Estimated by a model fitted to DFT

Formula, Symmetry, Case, Method, Remark, Result
theta-Al2O3, C2/m, interstitial F directly beside O at a site normally held by Al, ML-HSE06, shallow levels aren't counted, ε(0/-1) − E_V 3.74 eV
quartz-type GeO2, -, Ge on O's site next to interstitial C, surrogate HSE06, shallow levels aren't counted, 0/-1 level below the conduction band minimum 0.55 eV
"SiGe, ordered as zinc blende (the real alloy is random)", -, Mg_Ge substitutional defect paired with F at an interstitial site at nearest-neighbour distance, ML-estimated HSE06, -, binding energy (positive if they attract) (Mg_Ge(0) + F_i(+1) → Mg_Ge–F_i(+1)) 1.58 eV
Cu2O, Pn-3m, "B migration by the interstitial mechanism, cuprite, charge +3", ML-estimated r2SCAN, -, activation energy for migration 0.89 eV
InGaZnO4 (IGZO), "P2/m, #10", "complex formed by a hafnium-on-gallium substitution and a vanadium interstitial, ordered alloy phase", estimated HSE06 hybrid DFT, -, binding energy (positive if they attract) (between neutral defects) 0.27 eV
zinc-blende GaAs, -, Zr at a site normally held by Ga directly beside Ga substituting for As, ML-estimated HSE06, -, binding energy of the neutral pair 1.55 eV
HfO2, Pca21, substitutional Sn on the Hf site with one In atom in place of a host Hf atom as its nearest neighbour, surrogate HSE06, -, fixed-charge binding energy for In_Hf(-1) + Sn_Hf(0) → In_Hf–Sn_Hf(-1) 0.08 eV
zinc-blende AlAs, -, N in place of one As atom next to a missing As atom, surrogate HSE06, -, binding energy (positive if they attract) (between neutral defects) 0.33 eV
SiC, F-43m, "Ni_int carrying total charge +2, 3C", ML-predicted r2SCAN, -, migration barrier 2.77 eV
bixbyite In2O3, -, Li_In substitution paired with Zn on the In site, ML-estimated HSE06, shallow levels aren't counted, ε(+1/0) referenced to the valence band edge 0.65 eV
GaP, F-43m, "sulfur migration by the interstitial mechanism, zinc-blende, charge 0", surrogate r2SCAN, -, migration barrier 1.08 eV
HfZrO4, Pc, "one F atom in place of a host O atom adjacent to Zn on the Hf sublattice, an ordered alloy", ML-predicted HSE06, shallow levels aren't counted, +1/0 thermodynamic level (from VBM) 0.94 eV
hexagonal La2O3, -, F_O-Sr_La complex, estimated HSE06, -, energy gain upon F_O(-1) + Sr_La(-1) → F_O–Sr_La(-2) 0.09 eV
CdTe, -, "interstitially diffusing P in the -1 charge state, zinc-blende", estimated r2SCAN, -, activation energy for migration 0.73 eV
wurtzite AlN, P63mc, substitutional Fe on the Al sublattice next to Sr at an Al site, surrogate HSE06, -, binding energy (positive if they attract) (Fe_Al(0) + Sr_Al(-1) → Fe_Al–Sr_Al(-1)) 0.24 eV
monoclinic ZrO2, P21/c, one Ca atom in place of a host Zr atom immediately neighbouring interstitial Na, estimated HSE06, -, binding energy of the -1 complex 0.67 eV
β-Si3N4, -, first-neighbour pair formed by the C interstitial and the P-on-N substitution, estimated HSE06, shallow levels aren't counted, 0/-1 charge-state transition energy above the VBM 3.8 eV
α-quartz SiO2, -, C_i defect with the V_Si defect as its nearest neighbour, ML-predicted HSE06, shallow levels aren't counted, transition level for +1/0 relative to the VBM 3.17 eV
LaAlO3, R-3c, "migration of interstitial Mn, rhombohedral, charge +1", ML-estimated r2SCAN, -, kinetic barrier to long-range diffusion 1.3 eV
sinoite (Si2N2O), -, Cl_i interstitial paired with a Co_i interstitial, ML-HSE06, -, binding energy associated with Cl_i(+1) + Co_i(+2) → Cl_i–Co_i(+3) -1.08 eV
monoclinic Ga2O3, -, B occupying one Ga site immediately neighbouring Cd substituting for Ga, ML-estimated HSE06, -, fixed-charge binding energy (q = -1) 0.29 eV
diamond cubic Si, Fd-3m, 1NN complex of the S_Si substitutional defect with Br occupying one Si site, surrogate HSE06, -, "complex binding energy, Br_Si(+1) + S_Si(+1) → Br_Si–S_Si(+2) 2.03 eV"
CaF2, -, "Ni_int in charge state +1, fluorite-type", ML-r2SCAN, -, activation energy for migration 1.81 eV
wurtzite GaN, -, interstitial Au atoms in the -1 charge state, ML-HSE06, -, activation energy for migration 0.89 eV
zinc-blende ZnTe, -, 0 state of S(Te) diffusing via V(Te), ML-predicted r2SCAN, -, activation energy for migration 2 eV
bulk 2H-WSe2, -, 1NN complex of Cl at a site normally held by Se with Ti substituting for W, ML-HSE06, shallow levels aren't counted, transition level above valence band (0/-1) 0.25 eV
cubic Y2O3, Ia-3, Fe on the Y sublattice in the first coordination shell of interstitial H, ML-predicted HSE06, shallow levels aren't counted, E(+3/+2) − E_VBM 0.09 eV
rutile TiO2, P42/mnm, As_Ti-Co_i pair, ML-predicted HSE06, shallow levels aren't counted, 0/-1 level relative to the VBM 3.07 eV
rutile SnO2, -, Re atom at an interstitial site in the +3 charge state, surrogate HSE06, -, rate-limiting migration barrier 1.99 eV
rock-salt MgO, -, Be_Mg-Zn_Mg complex, surrogate HSE06, -, charge-conserving binding energy for Be_Mg(0) + Zn_Mg(0) → Be_Mg–Zn_Mg(0) 0.25 eV
BN, F-43m, "extra, interstitial K atom beside Ti replacing a B atom", ML-HSE06, -, "energy lowering upon pairing, Ti_B(-1) + K_i(+1) → Ti_B–K_i(0) 1.72 eV"
cubic ZnSe, -, nearest-neighbor pair of a Na interstitial and Ti substituting for Zn, estimated HSE06, -, Fermi-level-dependent binding energy at the conduction band's bottom 0.19 eV